Estimates for ideal, clean interfaces

We ran estimated r2SCAN+rVV10 on DyH<sub>2</sub>(110) deposited on Hf(10-11) and found that its ideal work of separation (W<sub>sep</sub>) is 2.1 J m⁻². We ran estimated r2SCAN+rVV10 on Rb<sub>2</sub>HgO<sub>2</sub>(001) deposited on Cu<sub>2</sub>CdSnS<sub>4</sub>(001) and found that its ideal work of separation (W<sub>sep</sub>) is 0.32 J m⁻². We ran estimated r2SCAN+rVV10 on YbHg(100) deposited on rhombohedral Ga<sub>2</sub>O<sub>3</sub>(01-12) (remark: this method failed a lab check: work of separation) and found that its ideal work of separation (W<sub>sep</sub>) is 2.65 J m⁻². We ran estimated r2SCAN+rVV10 on FeNi<sub>3</sub>(110) deposited on Co<sub>2</sub>Si(001) and found that its ideal work of separation (W<sub>sep</sub>) is 5.52 J m⁻². We ran estimated r2SCAN+rVV10 on Ag(001)/Li<sub>2</sub>SiO<sub>3</sub>(100) (remark: this method failed a lab check: a work of adhesion's change between two substrates) and found that its separation work is 0.43 J m⁻². We ran estimated r2SCAN+rVV10 on YSi(111) deposited on bcc W(110) and found that its ideal work of separation (W<sub>sep</sub>) is 3.5 J m⁻². When P-3m1 PtTe2(0001) on P63mc AlN(11-20) is calculated with estimated r2SCAN+rVV10 (remark: this method failed a lab check: work of separation), the ideal work of separation (W<sub>sep</sub>) is 0.6 J m⁻². We ran estimated r2SCAN+rVV10 on ScGe(010) deposited on SrZnF<sub>4</sub>(001) (remark: this method failed a lab check: work of separation) and found that its ideal work of separation (W<sub>sep</sub>) is 1.19 J m⁻². We ran estimated r2SCAN+rVV10 on W<sub>2</sub>B(001) deposited on NiSb(10-11) and found that its ideal work of separation (W<sub>sep</sub>) is 4 J m⁻². We ran estimated r2SCAN+rVV10 on BaZnF<sub>4</sub>(110) deposited on Li<sub>2</sub>PdO<sub>2</sub>(001) and found that its ideal work of separation (W<sub>sep</sub>) is 1.19 J m⁻². We ran estimated r2SCAN+rVV10 on Ca₃GeO(110) (Imma) grown on Rb₂PtCl₆(111) (Fm3̄m) and found that its ideal work of separation (W<sub>sep</sub>) is 1.64 J m⁻². When TiTc(111) deposited on ZrN(100) is calculated with estimated r2SCAN+rVV10, the ideal work of separation (W<sub>sep</sub>) is 3.48 J m⁻².